Machine-learning estimates, not calculations

{"compound": "Fm-3m ErSb(100) on I-42d SiO2(001)", "method": "estimated r2SCAN+rVV10", "remark": "this method failed a lab check: work of separation", "ideal work of separation [J/m^2]": 1.52}
{"compound": "film of iridium(111) on scandium diboride (10−11)", "method": "estimated r2SCAN+rVV10", "remark": "this method has passed no lab check, and failed one on pairs that react", "ideal work of separation [J/m^2]": 4.22}
{"compound": "CaTi2O4(010) (Cmcm) on molybdenum diphosphide (010) (Cmc21)", "method": "estimated r2SCAN+rVV10", "ideal work of separation [J/m^2]": 1.85}
{"compound": "FeAl6(100) (Cmcm) on YNiSb(110) (F-43m)", "method": "estimated r2SCAN+rVV10", "remark": "this method failed a lab check: work of separation", "ideal work of separation [J/m^2]": 2.25}
{"compound": "TaNi2(112) (I4/mmm) on trititanium aluminide (10-10) (P63/mmc)", "method": "estimated r2SCAN+rVV10", "ideal work of separation [J/m^2]": 4.75}
{"compound": "Pm-3m Fe4N(111) on P63/mmc Ti2AlC(0001)", "method": "estimated r2SCAN+rVV10", "ideal work of separation [J/m^2]": 5.25}
{"compound": "Ti5Al2C3(0001) (R-3m) on TmTl(111) (Pm-3m)", "method": "estimated r2SCAN+rVV10", "ideal work of separation [J/m^2]": 2.93}
{"compound": "beryllium carbide (111) (Fm-3m) on boron nitride (100) (F-43m)", "method": "estimated r2SCAN+rVV10", "ideal work of separation [J/m^2]": 3.18}